Mercury on the selenium site (Hg_Se) in HgCo2Se4 in Fd-3m (optimal growth conditions for forming the defect) was studied in ML-r²SCAN with HSE06 band edges (remark: further charges may be stable), where its formation energy with Fermi level in mid gap equals 1.52 eV.
Hydrogen at an interstitial site (H_i) in zinc silicate in Pnma (optimal growth conditions for forming the defect) was studied in ML-r²SCAN with HSE06 band edges (remark: further charges may be stable), where its formation energy with Fermi level in mid gap equals 0.41 eV.
Within ML-r²SCAN+rVV10 with HSE06 band edges, nitrogen on the oxygen site (N_O) in lead(II) oxide in Pbcm (optimal growth conditions for forming the defect) (remark: further charges may be stable) is found to have a formation energy with Fermi level in mid gap of 2.63 eV.
Within ML-r²SCAN with HSE06 band edges, the sulfur vacancy (V_S) in Ag2HgSiS4 in Pmn21 (optimal growth conditions for forming the defect) (remark: further charges may be stable) is found to have a formation energy with Fermi level in mid gap of 1.26 eV.